Surrogate-model predictions

Im-3m Fe(110) on R-3m PtCoO2(01-12) | ML-r²SCAN+rVV10 | work of separation: 3.47 J/m²